Properties predicted by machine learning for real and hypothetical materials (not simulated directly):

1. AgTeSe glass (atomic ratio Ag:Te:Se = 23:70:7): ML-r2SCAN+rVV10 (remark: a learned potential made the glass) density 6.58 g/cm^3
2. amorphous Cu89Y11 oxide: ML-r2SCAN+rVV10 (remark: a learned potential made the glass) density 5.66 g/cm^3
3. Hf–Sc–Ta–O–N glass (14.2 at.% Hf, 13.8 at.% Sc, 10.3 at.% Ta, 35.2 at.% O and 26.5 at.% N): ML-r2SCAN+rVV10 (remark: a learned potential made the glass) density 7.85 g/cm^3
4. Si–Sc–In–O glass (18.2 at.% Si, 9.5 at.% Sc, 8.7 at.% In and 63.6 at.% O): ML-r2SCAN+rVV10 (remark: a learned potential made the glass) density 3.75 g/cm^3
5. amorphous Hf47Al32Co19Sr2 oxide: ML-r2SCAN+rVV10 (remark: a learned potential made the glass) density 7.12 g/cm^3
6. amorphous Sb44Ga12Te44: ML-r2SCAN+rVV10 (remark: a learned potential made the glass) density 5.81 g/cm^3
7. Zn–Hf–Mg–O glass (38.2 at.% Zn, 5.7 at.% Hf, 3.3 at.% Mg and 52.8 at.% O): ML-r2SCAN+rVV10 (remark: a learned potential made the glass) density 6.07 g/cm^3
8. amorphous Ga48Sn26Zn26 oxide: ML-r2SCAN+rVV10 (remark: a learned potential made the glass) density 5.78 g/cm^3